Surrogate-model predictions

| compound | theory | remark | interfacial work of separation [J m⁻²] |
|---|---|---|---|
| Fm-3m Au(110) on R-3m SrCN2(11-20) | ML-predicted r²SCAN+rVV10 | this method failed a lab check: work of separation | 0.87 |
| tetragonal CrO2(110) on oP10-CrB4(001) | ML-predicted r²SCAN+rVV10 | - | 2.59 |